Surrogate-model predictions

Within surrogate r2SCAN+rVV10, lithium bromide (100) (Fm-3m)/BaB2Se6 (001) (Cmce) is found to have a work of separation of 0.22 J/m².
Ti3O (10-11) (P-31c)/niobium (110) (Im-3m) was studied in surrogate r2SCAN+rVV10, where its work of separation equals 3.82 J/m².